Surrogate-model predictions

1. P4/mbm Hf3Ge2(100) on I4/mcm Mo5Si3(110): ML-predicted r²SCAN+rVV10 work of interfacial separation 3.97 J/m2
2. YB12 (111)/LaRu2 (111) interface: ML-predicted r²SCAN+rVV10 work of interfacial separation 4.54 J/m2